Output of a DFT surrogate for real and hypothetical materials

Q: What does ML-r2SCAN give for Nb6W (I4/mmm)?
A: The DOS at the Fermi level is 1.20 per eV per atom.

Q: What does ML-r2SCAN give for Au6Pd2Ag4Ga3Ca5 (P3m1)?
A: The DOS at the Fermi level is 0.374 per eV per atom.

Task: estimate the ML-r2SCAN result for Ru5Ir6Al4Sc10Zr (P4/mmm).
Answer: DOS at the Fermi level 0.290 per eV per atom

Task: estimate the ML-r2SCAN result for Nb3WGa12 (P4/mmm).
Answer: DOS at the Fermi level 0.259 per eV per atom

Q: What does ML-r2SCAN give for Ga2Cu3Ta (P312)?
A: The DOS at the Fermi level is 0.330 per eV per atom.

Q: What does ML-r2SCAN give for Co3Sc2Ge (P63/mmc)?
A: The DOS at the Fermi level is 0.482 per eV per atom.

Q: What does ML-r2SCAN give for Cd3Au4Ag2 (C2/m)?
A: The DOS at the Fermi level is 0.248 per eV per atom.

Q: What does ML-r2SCAN give for Zn4Mo2Y (I4/mmm)?
A: The DOS at the Fermi level is 0.482 per eV per atom.

Q: What does ML-r2SCAN give for UFe3Si3Pt2 (I4/mmm)?
A: The DOS at the Fermi level is 0.639 per eV per atom.

Task: estimate the ML-r2SCAN result for In3Pd (Pnma).
Answer: DOS at the Fermi level 0.311 per eV per atom

Task: estimate the ML-r2SCAN result for CuY3S (Pnma).
Answer: DOS at the Fermi level 0.502 per eV per atom

Q: What does ML-r2SCAN give for NiFe4Cr (P4/mmm)?
A: The DOS at the Fermi level is 0.73 per eV per atom.